These calculated values have been blurred a little, so none is exact

compound, system, method, remark, binding energy (attraction positive) for Al_Ge(0) + N_O(+4) → Al_Ge–N_O(+4) [eV]
rutile GeO2, substitutional Al on the Ge sublattice paired with a N atom occupying an O site, approximate HSE06, Al_Ge–N_O(+4) may not be converged; the host may rearrange around N_O(+4), 3.75